Surrogate-model predictions:

Task: estimate the ML-r2SCAN result for SiO<sub>2</sub>/HfO<sub>2</sub> (amorphous, oxide dipole layer with Mg/Sr = 50/50) (remark: a learned potential made the glass; this method failed a lab check; the HfO2 is largely crystalline).
Answer: shift in threshold voltage -0.820 V

Task: estimate the ML-r2SCAN result for Ba<sub>2</sub>Li<sub>12</sub>Zn<sub>3</sub>SnAu<sub>10</sub> (space group Cmcm, #63).
Answer: E<sub>f</sub> -0.55 eV atom⁻¹

Task: estimate the ML-r2SCAN result for Ba<sub>4</sub>Tc<sub>2</sub>Au<sub>2</sub>N<sub>5</sub> (space group C2/c, #15).
Answer: predicted band gap E<sub>g</sub> 0.00 eV

Q: What does ML-r²SCAN+rVV10 give for glassy zinc oxynitride (N/(N+O) = 0.34) (remark: a learned potential made the glass)?
A: The Young modulus is 89 GPa.